Estimated by a model fitted to DFT

HfZrO4 in Pc, complex of Cu substituting for Zr and La substituting for Zr, an ordered alloy by ML-HSE06 (remark: shallow levels aren't counted) => 0/-1 ionization level above the VBM 0.97 eV
h-BN in P63/mmc, Si on the B sublattice and a single F interstitial on neighbouring sites by ML-HSE06 (remark: shallow levels aren't counted) => transition level above valence band (0/-2) 4.78 eV
orthorhombic Si2N2O, F on O's site next to O on N's site by ML-estimated HSE06 (remark: shallow levels aren't counted) => transition level above valence band (0/-2) 5.27 eV
Cu2O in Pn-3m, Cu monovacancy next to Te at a site normally held by O by estimated HSE06 (remark: shallow levels aren't counted) => ε(+2/+1) above the valence band maximum 0.36 eV
α-Al2O3, Cr_i defect and C at a site normally held by Al on neighbouring sites by ML-predicted HSE06 (remark: shallow levels aren't counted) => transition level above valence band (-1/-2) 5.81 eV
rutile GeO2, nearest-neighbor pair of an extra, interstitial chlorine atom and boron replacing a germanium atom by surrogate HSE06 (remark: shallow levels aren't counted) => transition level above valence band (+2/+1) 0.44 eV
fluorite CaF2, complex of a chlorine atom occupying a fluorine site and selenium on the fluorine site by ML-HSE06 (remark: shallow levels aren't counted) => transition level above valence band (+1/0) 3.94 eV
o-HfO2 in Pca21, 1NN complex of a single Cr interstitial with a single La atom replacing Hf by ML-predicted HSE06 (remark: shallow levels aren't counted) => +1/0 thermodynamic level (from VBM) 3.18 eV